Estimates, from a fitted model

# ML-estimated volume per atom V₀ [Å³]; ML-estimated shear modulus [GPa]
KSmTe<sub>2</sub>O<sub>7</sub>: 14.6 41.7
Ho<sub>2</sub>CuTe<sub>2</sub>W<sub>2</sub>O<sub>14</sub>: 13.2 43.6
Sr<sub>4</sub>Si<sub>6</sub>Pb<sub>6</sub>Cl<sub>2</sub>O<sub>21</sub>: 15.7 32.9
Na<sub>6</sub>Be<sub>4</sub>C<sub>6</sub>O<sub>19</sub>: 11.2 25.1
FeMoPO<sub>7</sub>: 13.5 31.1
GdMg<sub>5</sub>: 25 22.1
As<sub>4</sub>GeH<sub>12</sub>S<sub>22</sub>Zn<sub>4</sub> (#14): 19.3 10.4
NiSnCl<sub>6</sub> (nickel(II) hexachlorostannate(IV)): 24 11.9
CsNb<sub>3</sub>I<sub>7</sub>: 36 9.1
GaHTe: 24 12.6
Mo<sub>6</sub>Ta: 15.8 125
Cs4Sn2GeP4S14: 29 9.2
Cs<sub>3</sub>Tl<sub>9</sub>P<sub>4</sub>Se<sub>4</sub>O<sub>28</sub>: 18.0 13.5
Sr<sub>3</sub>GdB<sub>3</sub>S<sub>9</sub>: 22 20.5
Ho<sub>3</sub>InFeS<sub>7</sub>: 21 31.0
AlLiMgO<sub>3</sub>: 8.8 103
Cr<sub>2</sub>P<sub>2</sub>C<sub>3</sub>H<sub>12</sub>O<sub>7</sub>: 9.8 13.8
Ca<sub>2</sub>MnSi<sub>2</sub>ClS<sub>7</sub>: 23 20.6
Lu<sub>8</sub>Tl<sub>3</sub>Fe: 25 32.6
Sr2As2S3O2: 22 20.3
Sr<sub>3</sub>Na<sub>0.99</sub>Li<sub>0.01</sub>IrO<sub>6</sub>: 14.0 45.3
Ag<sub>7</sub>H<sub>6</sub>ClIN<sub>2</sub>S: 15.9 10.5
Sr<sub>2</sub>Ni<sub>2</sub>ClF<sub>7</sub>: 14.3 31.9
As<sub>2</sub>BeNa<sub>4</sub> (#166): 25 12.6
Rb<sub>2</sub>AgCl<sub>2</sub>I: 34 7.7
Sr<sub>1.62</sub>La<sub>0.38</sub>RhO<sub>4</sub> (#14): 14.0 46.3
LuZn<sub>2</sub>Pb<sub>2</sub>: 23 21.6
SmSrSb<sub>2</sub> (#129): 31 27.9
ScPCuS4: 20 22.5
Cs<sub>3</sub>BiN: 41 5.9
NdEu<sub>2</sub>IO<sub>4</sub> (#123): 18.4 37.7
GdRuO<sub>3</sub> (#62): 11.8 68